Estimates for ideal, clean interfaces

We ran ML-estimated r2SCAN+rVV10 on Zr(0001) deposited on HfO2(110) (polar orthorhombic hafnia structure) (remark: this method failed a lab check: a work of adhesion's change between two substrates) and found that its W_sep is 2.4 J m-2.

When P6/mmm SrPd5(11-21) on R-3m Bi(0001) is calculated with ML-estimated r2SCAN+rVV10, the W_sep is 1.7 J m-2.

When the orthorhombic PdSi(011)/tetragonal SmSF(001) interface is calculated with ML-estimated r2SCAN+rVV10 (remark: this method failed a lab check: work of separation), the W_sep is 0.9 J m-2.

When Pm-3m VRh3(110) on I4/mcm Nb5Ge3(211) is calculated with ML-estimated r2SCAN+rVV10, the W_sep is 4.4 J m-2.

We ran ML-estimated r2SCAN+rVV10 on the half-Heusler ZrCoBi(100)/PbFCl-type NdOCl(001) interface and found that its W_sep is 0.6 J m-2.

When the tetragonal TaO2(100)/cubic NbO(100) interface is calculated with ML-estimated r2SCAN+rVV10, the W_sep is 2.2 J m-2.

When Im-3m Ta(100) on I41/a SrMoO4(001) is calculated with ML-estimated r2SCAN+rVV10 (remark: this method failed a lab check: work of separation), the W_sep is 1.9 J m-2.

When the cubic HfRu(110)/cubic CdTe(111)A interface is calculated with ML-estimated r2SCAN+rVV10 (remark: this method failed a lab check: work of separation), the W_sep is 1.6 J m-2.

We ran ML-estimated r2SCAN+rVV10 on the cubic PbS(100)/cuprite Cu2O(110) interface and found that its W_sep is 1.3 J m-2.

We ran ML-estimated r2SCAN+rVV10 on the fcc Cu(110)/bcc Nb(100) interface and found that its W_sep is 3.8 J m-2.

When the pyrite-type PdAs2(100)/orthorhombic Sc2Te3(001) interface is calculated with ML-estimated r2SCAN+rVV10 (remark: this method failed a lab check: work of separation), the W_sep is 0.8 J m-2.

We ran ML-estimated r2SCAN+rVV10 on Pm-3m ErMg(111) on P4/mmm FePd(001) and found that its W_sep is 3.4 J m-2.